Q: What does ML-r2SCAN meta-GGA give for paired Mg-on-Cd and Cd-on-Mg antisites in tetragonal Mg4CdO5 in I4/m (charge: 0)?
A: The antisite pair formation energy (nearby sites) is -0.37 eV.

Task: estimate the ML-r2SCAN meta-GGA result for La and Mg on each other's sites in LaMg3 in Fm-3m (charge: 0).
Answer: antisite pair formation energy (nearby sites) 1.56 eV

Task: estimate the ML-r2SCAN meta-GGA result for paired O-on-S and S-on-O antisites in orthorhombic Ba6Cu3W2S3O21 in Pnma (charge: 0).
Answer: antisite pair formation energy (nearby sites) 6.79 eV

Task: estimate the ML-r2SCAN+U result for paired Cu-on-O and O-on-Cu antisites in triclinic Cu3O2(O2) in P-1 (charge: 0).
Answer: antisite pair formation energy (nearby sites) 3.64 eV

Task: estimate the ML-r2SCAN meta-GGA result for Zr and C on each other's sites in Zr5Pt3C in P63/mcm (charge: 0).
Answer: antisite pair formation energy (nearby sites) 4.68 eV

Task: estimate the ML-r2SCAN meta-GGA result for paired Sc-on-Ac and Ac-on-Sc antisites in monoclinic Ac5ScN6 in C2/m (charge: 0).
Answer: antisite pair formation energy (nearby sites) 1.03 eV

Task: estimate the ML-r2SCAN+U result for paired Fe-on-Sr and Sr-on-Fe antisites in Ruddlesden-Popper Sr2FeO4 (charge: 0).
Answer: antisite pair formation energy (nearby sites) 5.93 eV

Q: What does ML-r2SCAN+U give for paired Cr-on-Al and Al-on-Cr antisites in monoclinic AlCrO3 in C2/c (charge: 0)?
A: The antisite pair formation energy (nearby sites) is 1.51 eV.

Q: What does ML-r2SCAN meta-GGA give for Cu and Tl on each other's sites in TlCu2S3 in P-3m1 (charge: 0)?
A: The antisite pair formation energy (nearby sites) is 1.01 eV.

Q: What does ML-r2SCAN meta-GGA give for paired Ag-on-Sr and Sr-on-Ag antisites in orthorhombic SrCeAg2F8 in Pmmm (charge: 0)?
A: The antisite pair formation energy (nearby sites) is 0.56 eV.

Task: estimate the ML-r2SCAN meta-GGA result for Ru and Si on each other's sites in AuRuSi in P4/nmm (charge: 0).
Answer: antisite pair formation energy (nearby sites) 2.91 eV

Task: estimate the ML-r2SCAN+U result for paired Re-on-Mn and Mn-on-Re antisites in monoclinic MnReO4 in P2/c (charge: 0).
Answer: antisite pair formation energy (nearby sites) 2.58 eV

Q: What does ML-r2SCAN meta-GGA give for paired Cu-on-Si and Si-on-Cu antisites in orthorhombic ScCuSi in Pnma (charge: 0)?
A: The antisite pair formation energy (nearby sites) is 1.52 eV.

Task: estimate the ML-r2SCAN+rVV10 result for paired N-on-Si and Si-on-N antisites in triclinic K2SiC23N(PF6)F6 in P1 (charge: 0).
Answer: antisite pair formation energy (nearby sites) 7.58 eV

Q: What does ML-r2SCAN+U give for paired V-on-La and La-on-V antisites in orthorhombic LaVS3 in Pnma (charge: 0)?
A: The antisite pair formation energy (nearby sites) is 2.82 eV.

Task: estimate the ML-r2SCAN meta-GGA result for Ge and Ru on each other's sites in Co16Ru47Ge in Cm (charge: 0).
Answer: antisite pair formation energy (nearby sites) -0.11 eV